{"compound": "hexagonal Ba2Cu15O7", "space_group": "No. 189", "method": "ML-r2SCAN+rVV10", "plasma energy [eV]": 1.6}
{"compound": "Ca9CoNi2Sb6Pd9", "space_group": "P4/mmm", "method": "ML-r²SCAN", "plasma energy [eV]": 2.9}
{"compound": "ScHf2B6", "space_group": "P6/mmm", "method": "ML-r²SCAN", "plasma energy [eV]": 5.3}
{"compound": "monoclinic TiZn11Al", "space_group": "No. 12", "method": "ML-r²SCAN", "plasma energy [eV]": 4.3}
{"compound": "BaGa2Ge2", "space_group": "P3", "method": "ML-r²SCAN", "plasma energy [eV]": 1.6}
{"compound": "Zr10Zn7Cu4Au", "space_group": "F222", "method": "ML-r²SCAN", "plasma energy [eV]": 2.2}
{"compound": "hexagonal TmIrZn", "space_group": "No. 189", "method": "ML-r²SCAN", "ħω_p (r²SCAN) [eV]": 3.6}
{"compound": "tetragonal TiW4Si10", "space_group": "No. 139", "method": "ML-r²SCAN", "plasma energy [eV]": 2.9}